# Output of a DFT surrogate for materials that may not exist (not first-principles results)

According to ML-DFT-r2SCAN, BBa2Cu2IrOSi (Imm2) has a predicted bandgap of 0.0 eV.
At the ML-r2SCAN with HSE06 band edges level, vanadium replacing Ag in AgO5SmU (P21/c) (in the growth that favours it most) (remark: further charges may be stable) shows a defect formation energy E^f for a mid-gap Fermi level of 2.3 eV.
At the ML-HSE06 + spin-orbit coupling level, an In0.1875Al0.625Ga0.1875As/GaSb0.1875P0.8125 heterostructure on a (001) GaAs substrate (remark: this method failed a lab check) shows a CBO (GaP0.8125Sb0.1875 − In0.1875Al0.625Ga0.1875As) of -0.1 eV.
At the ML-r2SCAN+rVV10 level, the orthorhombic perovskite BaHfS3 (201) surface shows a VBM depth below vacuum of 5.8 eV.
According to an ML model of the study of a defect (r2SCAN, against HSE06's band edges), a H interstitial defect in Al5O12Tm3 garnet (remark: further charges may be stable) has a formation energy of the defect with the Fermi level at mid-gap, under growth conditions that favour it of 1.4 eV.
At the ML-r2SCAN+rVV10 level, Ca6AsP2Br3 (C2/m) shows a m_e* of 0.5 m0.
At the ML-r2SCAN+rVV10 with HSE06 band edges level, the Cu (111)/monolayer BiOBr contact (remark: this method failed a lab check) shows an n-type Schottky barrier height of -0.4 eV.
At the ML-r2SCAN+rVV10 level, CaMgO2 (Cm) (remark: without LO-TO splitting) shows a maximum zone-center phonon frequency (no LO-TO splitting) of 593 cm^-1.
According to ML-DFT-HSE06, HI6Zn (C2/c) has a predicted bandgap of 2.1 eV.
At the ML-DFT-r2SCAN level, the interface between crystalline MoN and a-HfSiO4, with 4.5 O/nm² at the interface (remark: a learned potential made the glass; this method failed a lab check) shows an effective work function of the metal on the dielectric of 5.4 eV.
At the ML-r2SCAN+rVV10 level, Ti2Ni(CO3)2·3H2O (P21/c) shows a m_e* of 10 m0.
At the ML-r2SCAN+rVV10 with HSE06 band edges level, the Nb (110)–CaWO4 (001) interface shows an n-type Schottky barrier height of 1.1 eV.